Formula, Symmetry, Case, Functional, Remark, Result
MnBe4Ga2Cu2S9, No. 31, -, ML-r²SCAN, -, size of hydrostatic d 0.2 pC/N
SrCu3O3, No. 176, -, ML-r²SCAN, -, colour CIELAB (L*) 44
Ba16SrCdSb14, No. 12, 300 K, ML-r2SCAN+rVV10, -, lattice thermal diffusivity 0.8 mm²/s
CaTa10Fe2SnPd6, No. 132, -, ML-r²SCAN, -, interband ε2 (1 eV) 45
Mg8Ta6Mn7FePt2, Cmcm, -, ML-r²SCAN, -, lowest plasmon 17 eV
palladium (111) coating on palladium silicide (10−11), -, -, ML-r2SCAN+rVV10, this method failed a lab check, contact angle 42 degrees
CuRuW, No. 107, -, ML-r²SCAN, -, wavelength (dip in reflectance) 505 nm
C17H17N3, P-1, -, ML-r2SCAN+rVV10 shifted to the HSE06 gap, -, onset of direct absorption at 10 per μm 3.6 eV
(10-1)-oriented SiSnGe2S6 surface, No. 4, -, ML-r2SCAN+rVV10, -, tensile surface stress averaged over directions 0.0 N/m
HfIrSn, F-43m, -, ML-r²SCAN, -, states at Fermi level with spin-orbit coupling 1.1 per eV per atom
ordered Mg0.2Zn0.8S, No. 156, "vacant Mg site (Vac(Mg)), in the growth regime where the defect forms most readily", ML-r2SCAN with HSE06 band edges, further charges may be stable, formation energy with Fermi level at valence band top (charge 0) 2.6 eV
AgBiSiS4, I-4, -, ML-r2SCAN and r2SCAN+rVV10, -, refractive index 2.7